According to ML-r²SCAN, the (101) surface plane of Zr₃SiO₄ (Pnma) has a surface energy of 1.36 J/m2.
At the ML-r²SCAN level, ZnZrTa2O8 (P-1) (temperature: 300) shows a mean lattice thermal conductivity with one isotope of each element at 300 K by the Boltzmann equation in r2SCAN of 3.6 W/(m K).
According to ML-r2SCAN+rVV10, amorphous P₂₂.₇Si₆.₈O₇₀.₅ (remark: a learned potential made the glass) has a density of 2.49 g/cm³.
According to an ML model of the study of adsorption in HSE06+D4 (starting from r2SCAN's structures), the (131) surface of Pt7InB2 (C222) has an adsorption energy of H by HSE06+D4 of -0.77 eV.
According to ML-r2SCAN+rVV10, NiSrCa (C2/m) has a shear modulus of 10.6 GPa.
According to ML-r²SCAN, Cs2ZrSnS4 (Pbcm) has an electronic permittivity by r2SCAN of 5.62.
According to ML-r2SCAN+rVV10, averaged at 300 K, FeAlHfLa₃BaS₁₀ (P1̄) has a mean hole mass of 12.1 mₑ.
According to ML-HSE, the (101) surface plane of SnBa₂ (Pnma) (from the bulk band edges) has an ionization potential of 2.56 eV.
At the ML-r²SCAN level, Be₂Ru₄C₅ (P3̄m1) shows a bulk modulus of 302 GPa.
According to ML-GGA-PBEsol, the (202̄1) surface plane of ordered Ti₂Sn₀.₅Ge₀.₅C (P6̄m2) has a surface energy of 2.00 J/m2.
At the ML-r²SCAN level, Cd₃Mg₃Na₅N₁₆ (R3̄m) shows an estimated band gap of 0.00 eV.
According to ML-r²SCAN, amorphous Si60Y27Mg13 oxide (remark: a learned potential made the glass) has a formation energy of -3.16 eV/atom.
According to ML-r²SCAN, the (0001) surface plane of Al₉Mn₃Si (P6₃/mmc) has a work function of 4.23 eV.
According to ML-HSE, Cd vacancy in Cd2GeSiAs4 (I-4) (remark: further charges may be stable) has a transition level above valence band (0/-1) of 0.07 eV.
At the ML-r2SCAN with HSE06 band edges level, interstitial H in VNaO₂F₂ (P2₁) (remark: further charges may be stable) shows a transition level above valence band (+1/0) of 2.67 eV.
At the ML-r2SCAN+rVV10 with HSE06 band edges level, an orthorhombic CuTe (001) contact on cubic NaBr (100) (remark: this method failed a lab check) shows an electron barrier of 3.25 eV.